# Output of a DFT surrogate

ML-DFT (r2SCAN) run on W in Im-3m, dilute Y solute finished: enthalpy of solution from the pure element = 2.49 eV
ML-DFT (r2SCAN) run on FeGaRh2O6 in R3, neutral O-site vacancy (V_{O}), O-rich finished: formation energy = 3.52 eV
ML-DFT (r2SCAN) run on Ca2Rh3CuGa4 in P-4m2 finished: free-carrier plasma frequency = 4.34 eV
ML-HSE06 + SOC run on InP0.25As0.75/InP0.375As0.625 interface on a (001) GaAs substrate (remark: this method failed a lab check) finished: conduction band step from InAs0.75P0.25 to InAs0.625P0.375 = 0.07 eV
ML-DFT (r2SCAN) run on La3SmGa14Pt2(01-12) surface in P-3m1 finished: E_vac − EF = 3.84 eV
ML-HSE06, on the structure from r2SCAN run on Ac3CoO6 in Cmc2_1 finished: ε_inf = 3.97
ML-DFT (r2SCAN) run on ZnAl2SiN4 in R3m (remark: without LO-TO splitting) finished: highest-frequency Γ mode without LO–TO splitting = 885 cm⁻¹
ML-DFT (r2SCAN) run on crystalline Pt3Nb on amorphous ZrO2 with 2 O/nm² between them (remark: a learned potential made the glass; this method failed a lab check) finished: effective work function (EWF) = 4.69 eV
ML-r2SCAN+rVV10 with HSE06 band edges run on PtAs2(100)/Cu2HgSiTe4(110) heterointerface finished: valence band step from Cu2HgSiTe4 to PtAs2 = -0.10 eV
ML-DFT (r2SCAN) run on cementite-type Pd3P finished: resistivity ρ at 300 K = 35.8 μΩ·cm
ML-hybrid DFT (HSE06) run on Sr3Pa2CrO9 in P-3m1 finished: estimated energy gap = 0.00 eV
ML-r2SCAN with HSE06's shift run on amorphous Ta43Ti40Nb17 oxide (remark: a learned potential made the glass; this method failed a lab check) finished: estimated Tauc gap = 4.21 eV
ML-r2SCAN+rVV10 run on GaInMgOx glass (Ga:In:Mg = 44:34:22) (remark: a learned potential made the glass) finished: gravimetric density = 5.49 g cm⁻³
ML-DFT (PBEsol) run on Y3Hf4Zn6Rh2 in Fd-3m finished: estimated energy gap = 0.00 eV
ML-r2SCAN+rVV10 run on Sr5CaMg4(111) surface in P4/mmm finished: E_vac − EF = 2.87 eV
ML-hybrid DFT (HSE06) run on MgMoO4 in P2/c, O vacancy (remark: further charges may be stable) finished: donor level (0/+) above Ev = 3.58 eV
ML-r2SCAN+rVV10 with HSE06 band edges run on 1T-TaS2/single-layer α-In2Se3 (tetrahedral In down) contact (remark: this method failed a lab check) finished: electron injection barrier = 1.10 eV
ML-DFT (r2SCAN) run on Ba4AlH11 in P4_122 finished: electron band mass = 1.00 mₑ
ML-DFT (r2SCAN) run on Na3Y2SbS6 in C2/m finished: formation energy = -1.68 eV per atom
ML-r2SCAN+rVV10 with HSE06 band edges run on Fm-3m Ca(110) on Pbam Bi2Al4O9(100) (remark: this method failed a lab check) finished: electron injection barrier = 0.35 eV
an ML model of a dielectric-dependent hybrid + SOC run on β-In0.25Ga1.75O3/β-AlIn0.5Ga0.5O3 on β-Al1.25Ga0.75O3(010) (remark: this method failed a lab check) finished: valence band step from β-AlIn0.5Ga0.5O3 to β-In0.25Ga1.75O3 = 0.00 eV
ML-r2SCAN+rVV10 run on PPoI in P3m1 finished: estimated energy gap = 0.72 eV
ML-DFT (r2SCAN) run on SrNbO2N in P4mm finished: static dielectric constant κ = 35.0
ML-r2SCAN+rVV10 run on Tl3Pm2HoSe6 in C2/m, neutral Tl-site vacancy (V_{Tl}), Tl-rich finished: formation energy = 1.02 eV
ML-r2SCAN+rVV10 run on NaZn2YS4 in I-42m finished: r2SCAN-BTE orientationally averaged lattice thermal conductivity at 300 K in the isotopically pure limit = 3.04 W/(m K)
ML-r2SCAN+rVV10 with HSE06 band edges run on Rh(111)/Ca-terminated CaZrO3(010) stack finished: electron injection barrier = 2.37 eV
ML-r2SCAN with HSE06's shift run on CaSiOx glass (Ca:Si = 53:47) (remark: a learned potential made the glass; this method failed a lab check) finished: estimated Tauc gap = 6.14 eV
ML-r2SCAN and r2SCAN+rVV10 run on InGeSe3 in P-31m finished: ε_inf = 8.2
ML-hybrid DFT (HSE06) run on monoclinic Gd2SiO5 finished: estimated energy gap = 6.41 eV
ML-DFT (r2SCAN) run on Sn-In-Ga-O glass (cation ratio Sn:In:Ga = 64:30:6) (remark: a learned potential made the glass) finished: static dielectric constant ε0 = 15.0
ML-DFT (r2SCAN) run on Sc2ZnIn5 in Amm2 finished: bulk modulus B0 = 69 GPa
ML-hybrid DFT (HSE06) run on amorphous Si51Sr38La11 oxide (remark: a learned potential made the glass) finished: estimated Eg including tail states = 5.46 eV